Values estimated by a neural network for real and hypothetical materials

tetragonal Sc₂MoO₆ (I4₁/acd) by ML-HSE => electronic permittivity 4.19
ScTiNbO6 (P42nm) by ML-HSE => electronic permittivity 5.18